Surrogate-model predictions

Calculations on orthorhombic CsO(011) with a MAX-phase Ti2GaN(0001) overlayer with ML-r²SCAN+rVV10 (remark: this method failed a lab check: work of separation) yield an interfacial work of separation of 0.39 J m⁻².

With ML-r²SCAN+rVV10, we obtain for hexagonal Nb2AlC(10-10) with a cubic ZrRu(100) overlayer an interfacial work of separation of 3.07 J m⁻².